Task: estimate the ML-DFT-r2SCAN result for Mg2Te4MnSn2 (C2/m).
Answer: elastic modulus c13 29 GPa

Task: estimate the ML-r²SCAN+rVV10 result for a (1 1 0) slab of AgSbTeSe (Cm).
Answer: mean in-plane tensile surface stress 0.18 N/m

Task: estimate the ML-DFT-HSE06 result for Ag3BiSe3 (P2_1/c).
Answer: estimated lowest direct energy gap with spin–orbit effects 1.23 eV

Q: What does ML-r²SCAN+U give for Cs4Nb3Si4O17 (C2/m)?
A: The total magnetic moment per atom is 0.018 μ_B/atom.

Task: estimate the ML-DFT-r2SCAN result for CsTiF3 (Cmcm).
Answer: max. polar LO freq. 551 cm^-1

Task: estimate the ML-DFT-r2SCAN result for Y2AuPdC (P4/mmm).
Answer: C_abs/V of a small sphere in water (700–1350 nm) 9.5 μm²/μm³

Task: estimate the ML-DFT-r2SCAN result for Ga4Al4O11 (Pm).
Answer: max. energy harvesting FoM 3.28 GPa

Task: estimate the ML-r²SCAN+U result for Ca2CrNb2O8 (P-1).
Answer: estimated change in the smallest direct energy gap per unit volumetric strain 6.24 eV

Q: What does ML-DFT-r2SCAN give for Ca3Y4Zr3B15 (P-6m2)?
A: The ħω_p,min is 1.60 eV.

Task: estimate the ML-DFT-r2SCAN result for K12Na6PdF22 (Cm).
Answer: ν of the strongest IR band 387 cm^-1

Task: estimate the ML-r²SCAN+rVV10 result for Rb4H2S (P4/mbm).
Answer: energy spacing of the two uppermost valence bands 0.002 eV

Q: What does ML-DFT-r2SCAN give for TiCu16Pd21W3 (P-6m2)?
A: The Debye temperature is 321 K.